Formula & Symmetry & Functional & Surface energy γ [J/m^2] \\
\hline
HfAgRbS3(010) & Cmcm & ML-r2SCAN+rVV10 & 0.44 \\